cubic KBr(100)/cubic CaO(100) heterojunction; ML-r²SCAN+rVV10 with HSE06 band edges; valence band offset of KBr with respect to CaO: -1.38 eV
junction between BaSnO$_3$ and BiLuO$_3$, (001) orientation, at the in-plane lattice constant of BaHf$_{0.25}$Ti$_{0.75}$O$_3$; an ML model of a dielectric-dependent hybrid+SOC (remark: this method failed a lab check); conduction band offset of BiLuO$_3$ with respect to BaSnO$_3$: 1.98 eV
cubic MgO$_2$, interstitial hydrogen; ML-r²SCAN with HSE06 band edges (remark: further charges may be stable); (0/-) CTL above the VBM: 2.32 eV
CuBaGe (P6$_3$/mmc, hexagonal), Cu–Ge antisite pair, charge: 0; ML-DFT-r2SCAN; energy cost of swapping two nearby atoms: 0.54 eV
β-Al0.5In0.25Ga1.25O3/β-Al1.5In0.5O3 on β-Al0.5In0.5GaO3(001); an ML model of a dielectric-dependent hybrid+SOC (remark: this method failed a lab check); valence band offset of β-Al$_{0.5}$In$_{0.25}$Ga$_{1.25}$O$_3$ with respect to β-Al$_{1.5}$In$_{0.5}$O$_3$: 0.41 eV
Ga2WS6 (Cm); ML-r²SCAN and HSE06; static dielectric constant: 9.8
Pd$_2$Si (I4/mmm, tetragonal), (001) facet; ML-DFT-r2SCAN; electron work function: 4.59 eV
Ag$_3$CaF$_{12}$ (R$\bar{3}$c, rhombohedral); ML-DFT-HSE06; predicted E$_g$: 0.00 eV